Machine-learning estimates (not first-principles results)

* NaLuO2 in R-3m, at 300 K: ML-r²SCAN isotopically pure lattice thermal conductivity 10.1 W m-1 K-1
* Si20H17NSe2 in P1: ML-r²SCAN+rVV10 CBM effective mass 1.16 m_0
* BL FeI2: ML-r²SCAN+rVV10 (remark: this method failed a lab check) reversible work of separation per unit interface area 0.216 J/m^2
* a-La2Sn2O7 on top of 4H-SiC: ML-r²SCAN with hybrid band edges (remark: a learned potential made the glass; this method failed a lab check) barrier height for electrons going from the semiconductor to the insulator -0.93 eV
* K3Ni2O4 in P21/m: ML-r²SCAN+U incompressibility 44.9 GPa
* Ce2NpN4 in Pbam: ML-r²SCAN predicted VBM–CBM gap 0.00 eV
* a-HfO2–ZrO2–Lu2O3–Al2O3 (53.2 mol% HfO2, 31.2 mol% ZrO2, 8.7 mol% Lu2O3, 6.9 mol% Al2O3): ML-r²SCAN (remark: a learned potential made the glass) static dielectric constant ε0 18.5
* Pb3Fe on amorphous Al2O3: ML-r²SCAN (remark: a learned potential made the glass; this method failed a lab check) effective work function 4.16 eV
* amorphous Zn67Zr27Si6 oxynitride with 50% N: ML-r²SCAN (remark: a learned potential made the glass) static dielectric constant ε0 18.4
* (10-10)-oriented Cu2GaFeO4 surface in P-3m1, from the bulk band edges: ML-HSE ionization potential (IP) 5.88 eV
* O-terminated diamond(001) covered by Mg2Y: ML-r²SCAN with HSE06 band edges (remark: this method failed a lab check) electron Schottky barrier 3.98 eV
* ordered Mg0.5Zn0.5SeO4 in C222_1: ML-r²SCAN CBM effective mass 0.51 m_0
* GeO2 in P4_2/mnm, Va_O migration, path: the easiest: ML-r²SCAN on a learned potential's paths migration barrier Em 1.77 eV
* In2TaO5 in Cc, Ta and In on each other's sites, charge: 0: ML-r²SCAN E_f (close antisite pair) 0.76 eV
* Sr2YLu3O8 in Cmcm, temperature: 300: ML-r²SCAN average lattice thermal conductivity κL at 300 K without isotope scattering (Boltzmann transport equation, r2SCAN) 6.3 W m-1 K-1
* ThIr3 in Pm-3m, (111) surface: ML-RPBE ΔE_CO* (RPBE) -2.11 eV